Neural-network predictions (not simulated directly).

| Formula | Space group | System | Theory | Result |
|---|---|---|---|---|
| Ba₂LaInTe₅ | Cmc2₁, #36 | temperature: 300 K | ML-r2SCAN+rVV10 | monoisotopic lattice thermal conductivity 1.09 W m-1 K-1 |
| C4H4Li2O6 | Cc | at 300 K | ML-r²SCAN | monoisotopic lattice thermal conductivity 2.26 W m-1 K-1 |
| Sr₂Cu₂ThS₅ | C2/m, #12 | - | ML-r²SCAN | direction-averaged phonon thermal conductivity of the isotopically pure crystal at 300 K from the Boltzmann transport equation with r2SCAN 1.86 W m-1 K-1 |
| ZnCaF₄ | I4₁/amd, #141 | temperature: 300 K | ML-r²SCAN | monoisotopic lattice thermal conductivity 3.4 W m-1 K-1 |
| Rb₂Al₂Ir₂O₇ | P-3m1, #164 | temperature: 300 K | ML-r²SCAN | monoisotopic lattice thermal conductivity 9.9 W m-1 K-1 |
| NaLiBa2H6 | Cm | temperature: 300 | ML-r²SCAN | direction-averaged phonon thermal conductivity of the isotopically pure crystal at 300 K from the Boltzmann transport equation with r2SCAN 3.3 W m-1 K-1 |
| K₂CaEuSb₂ | P321, #150 | temperature: 300 | ML-r2SCAN+rVV10 | direction-averaged phonon thermal conductivity of the isotopically pure crystal at 300 K from the Boltzmann transport equation with r2SCAN 1.12 W m-1 K-1 |
| ZnAlPSe | R3m, #160 | - | ML-r²SCAN | direction-averaged phonon thermal conductivity of the isotopically pure crystal at 300 K from the Boltzmann transport equation with r2SCAN 24.7 W m-1 K-1 |